MoSb2O6 [Fmm2]; ML-hybrid DFT (HSE06); ε∞: 4.85
ordered inverse spinel SnMg2O4 [P4_122], single Sn ↔ Mg site swap, charge: 0; ML-DFT (r2SCAN); formation energy of a close antisite pair: 1.19 eV
GaCuTeS [I2_12_12_1]; ML-r2SCAN+rVV10 (remark: without LO-TO splitting); highest-frequency Γ mode without LO–TO splitting: 310 cm⁻¹
CuMnEr [Pbcn], (110) face; ML-DFT (r2SCAN); workfunction: 3.35 eV